Neural-network predictions (not first-principles results):

Formula & Symmetry & System & Functional & Remark & Result \\
\hline
orthorhombic Nb$_5$B$_6$ (010) on a cubic InAs (110) substrate, lattice match 2 & - & - & ML-r2SCAN+rVV10 & this method failed a lab check & work of separation 2.7 J m-2 \\
Rb4HgSe3 & Cc & at 300 K & ML-r2SCAN+rVV10 & - & phonon thermal conductivity of the isotopically pure crystal 0.3 W/mK \\
Ca$_3$In$_2$As$_4$ & Pnnm, orthorhombic & - & ML-r2SCAN+rVV10 & - & valence-band hole effective mass 0.3 m0 \\
Ba$_4$CaS$_5$ & I4/mmm, tetragonal & - & ML-r2SCAN and r2SCAN+rVV10 & - & high-frequency relative permittivity 4.5 \\
Fr$_2$NbF$_7$ & C2/c, monoclinic & - & ML-r2SCAN & - & G 8 GPa \\
Na$_2$ZnGeO$_4$(110) & Pmn2$_1$, orthorhombic & from the bulk band edges & ML-r2SCAN & - & ionization energy 5.2 eV \\
Co2WPt6 & Fmmm & - & ML-r2SCAN & - & G 106 GPa \\
barium selenite (BaSeO$_3$) & P2$_1$/m, monoclinic & O-site C (CO) & ML-HSE06 & further charges may be stable & (0/+1) level relative to the valence band maximum 2.7 eV \\